ML-r2SCAN gives Co₅Zr₅Y₃Ca₂ (#129) a volume per atom of 22.2 Å3/atom.
ML-r2SCAN predicts that TiPtTc (Cmmm) has a volume per atom of 14.9 Å3/atom.